Estimates, from a fitted model

ML-estimated E_g [electron volts]:
TiO1.94S0.06 (Pa-3) = 2.95
HgNaBr3 = 3.17
Se2P2S9 = 2.41
Al0.097In0.53Ga0.37B0.003As = 0.93
HoCl3O12 = 7.63
HSeN = 2.47
Zn0.7Ca2.3B2N4 = 3.61
KLuI4O12 = 4.27
GdHoO3 (Pnma) = 5.81
Cs2AgBi0.6Sb0.4Br6 = 2.15
Ni2InEuH4O7 = 2.67
SrLiCaH5 = 3.64
NaRuO3 = 0.15
SrLa2Cu2O5.89S0.11 = 1.70
O11SSc2Ta2 = 4.59
Tl0.8Rb0.2Br = 3.06
Na2ZnSn1.6Ge0.4S6 = 2.86
ScClO = 5.73
Pd3YbO4 = 0.65
RuBr2.76Cl0.24 (Pmmn) = 1.05
GaSe4SnTl = 1.72
Nd1.2Rh0.8O3 = 1.35
CsScI3 = 1.57
NaSm0.5Dy0.5Se2 = 2.77
Li2In2Ge0.85Sn0.15Se6 = 2.25
CuTaO2.88Se0.12 = 1.89
Al2Li11RbSe9 = 3.64
MnCd2Te3 = 1.92
SF = 4.45
Cd3As1.29P0.71 = 0.19
ZnCuSiS4 = 2.60
NaYbSe2O6 = 3.55